Crystal  Symmetry  System  Functional  Remark  Ionization potential [eV]
AgSnO(AsO4)  C2/c  (100) facet, from the bulk band edges  ML-r²SCAN  -  6.3
BaSrAs4P2  P41212  (101) surface, from the bulk band edges  ML-r²SCAN+rVV10  -  4.3
K3Ca2Tb6InTe12(101) surface  P4  from the bulk band edges  ML-r²SCAN  4f levels left out  3.9
Pm3BiO6(3-2-12) surface  R-3  from the bulk band edges  ML-r²SCAN  4f levels left out  4.1